Estimates, from a fitted model

# ML-estimated band gap [eV]; ML-estimated static relative permittivity; ML-estimated bulk modulus [GPa]
Cu2SiO4 | 2.60, 7.6, 96
Al₀.₄₆Ga₁.₅₄O₃ (C2/m, no. 12) | 5.17, 10.7, 186
CaMnO2 | 3.67, 14.4, 126
W₂GdEuS₉ | 1.59, 13.0, 49.2
Tl₀.₉₇In₀.₉Sn₀.₀₃Se₂ | 1.41, 25.6, 24.3
Ba₂P₂CaO₈ (P2₁/c, no. 14) | 7.08, 11.6, 80
K₀.₃Na₀.₇H₄BrO₂ | 5.48, 5.8, 18.0
Mg₀.₀₃Zn₀.₉₇S | 3.66, 8.3, 76
SrRb2Mo2O8 | 4.43, 7.5, 34.5
Ge₀.₇₂₆₈Ti₀.₂₄₂₂Ga₀.₀₂₆Mo₀.₀₀₅O₂ (P4₂/mnm, no. 136) | 3.42, 29.7, 223
HgPdCs₂Br₆ | 1.83, 10.3, 20.2
Ge₃As₂ | 0.78, 26.3, 49.7
SnSb₄Se₇ | 0.74, 127, 40.4
Hf₀.₆Pb₂.₄Se₄ (Pbam, no. 55) | 0.60, 106, 42.0
ZnHo₂Se₄ | 1.86, 12.6, 62
K₀.₀₅Li₀.₉₅EuH₃ (Pm3̄m, no. 221) | 1.55, 13.2, 41.6
La₂Li₂SiS₆ | 3.43, 14.3, 52
CaO₀.₇F₀.₃ | 6.81, 10.9, 97
KCd₀.₅Sr₀.₅CO₃F (P6̄m2, no. 187) | 5.53, 11.5, 57
MoZn₂SO₇ (P2₁, no. 4) | 4.38, 7.9, 39.4
Hg₀.₉₆Cd₀.₀₄O (I4/mmm, no. 139) | 2.19, 10.7, 49.6
Ho₃Mg₀.₅SiSe₆.₉O₀.₁ | 2.05, 15.8, 65
Cs3Sb0.48Bi1.52Br9 | 2.47, 12.2, 13.1
Sr₂CdTe₀.₉W₀.₁O₆ | 3.81, 15.2, 131
Cs₂PdBr₀.₀₅Cl₅.₉₅ | 2.00, 5.5, 12.1
La₂CsBr₇ | 5.40, 9.4, 19.4
Ga₀.₇Sb₁.₃Te₀.₁₅ | 0.67, 21.6, 44.0
ReTe2 | 0.21, 18.9, 42.6
Cu₄TiS₄ | 1.47, 9.9, 74
Cs₀.₉Rb₀.₁TeI₃ | 1.41, 10.8, 10.9
RhNbBa₂O₆ | 1.95, 24.4, 165
DyCe₆BrO₁₀ | 2.92, 18.6, 114